Sb3Tc/a-ZrO2 interface by ML-DFT-r2SCAN (remark: a learned potential made the glass) → unrelaxed work of adhesion 0.22 J/m²
a-N0.79B0.14Zn0.07 by ML-DFT-r2SCAN (remark: a learned potential made the glass) → ρ 3.22 g/cm3
Ni3Y (space group Pm-3m), (111) surface by an ML model of the study of adsorption in HSE06+D4 (starting from r2SCAN's structures) → sulfur adsorption energy E_ads at the HSE06-D4 level -3.09 eV
Sc6Cu3Sb8As (space group Cm) by ML-PBEsol + SOC → ρ(300 K) 30.5 micro-ohm cm
CdBiAs (space group P-3m1) by ML-r2SCAN+rVV10 → incompressibility 45.5 GPa
MnI3 (space group P63/mcm) by ML-PBEsol + SOC → ρ(300 K) 108 micro-ohm cm
Tl3Sc2SbO6 (space group C2/m) by ML-DFT-r2SCAN → estimated VBM–CBM gap 0.32 eV
a-Te0.53Ge0.29Se0.14S0.04 by ML-r2SCAN+D3 (remark: a learned potential made the glass) → estimated electronic band gap ignoring tail states 1.04 eV
TaAg2(001) (space group Cmcm) by an ML model of the study of adsorption in HSE06+D4 (starting from r2SCAN's structures) → hydrogen adsorption energy E_ads at the HSE06-D4 level -0.07 eV
GeO2 (space group P3_121), Ga_Ge defect by ML-DFT-HSE06 (remark: further charges may be stable) → trap level E_t − E_v (0/−1) 1.52 eV
Ga11O15N (space group P1), interchange of one N atom and one O atom, charge: 0 by ML-DFT-r2SCAN → site-exchange energy for two neighboring atoms 0.18 eV
a-Al0.78Si0.12Sr0.1O1.51 by ML-DFT-r2SCAN (remark: a learned potential made the glass) → per-atom formation energy -3.14 eV atom⁻¹
KBr(100) (space group Fm-3m) by ML-DFT-r2SCAN → VBM depth below vacuum 6.32 eV
ScSi4Bi3Te12 (space group C2/c) by ML-r2SCAN+rVV10 → G-modulus 12.9 GPa
Sr2Ge2Se5 (space group P2_1/c), Bi_Se defect, under the most favorable growth conditions for the defect by ML-r2SCAN+rVV10 with HSE06 band edges (remark: further charges may be stable) → midgap formation energy 1.47 eV
Sn2NbCa (space group P4_2/m) by ML-DFT-r2SCAN → enthalpy of formation -0.34 eV atom⁻¹
YPdMg2 (space group Cmcm), interchange of one Mg atom and one Pd atom, charge: 0 by ML-DFT-r2SCAN → site-exchange energy for two neighboring atoms 1.27 eV
BaAg2ZnIn (space group Imm2) by ML-DFT-r2SCAN → enthalpy of formation -0.26 eV atom⁻¹
Rb2HfF6(0001) (space group P-3m1) by ML-RPBE → energy of hydrogen adsorption with the revised Perdew–Burke–Ernzerhof (RPBE) functional 2.17 eV
ReOs3Si4 (space group R3) by ML-DFT-r2SCAN → plasma frequency 2.36 eV
In3P2(0001) (space group P-3m1) by an ML model of the study of adsorption in HSE06+D4 (starting from r2SCAN's structures) → hydrogen adsorption energy E_ads at the HSE06-D4 level 0.23 eV
Ta6MnGa2(0001) (space group P-62m) by an ML model of the study of adsorption in HSE06+D4 (starting from r2SCAN's structures) → sulfur adsorption energy E_ads at the HSE06-D4 level -3.77 eV
Hf2GaAl (space group P2_1/m) by ML-DFT-r2SCAN → enthalpy of formation -0.51 eV atom⁻¹
Ba2SeS (space group Fm-3m), Ba migration by the interstitial mechanism, charge: 2, path: the easiest by ML-r2SCAN+rVV10 on a learned potential's paths → activation energy for migration 0.73 eV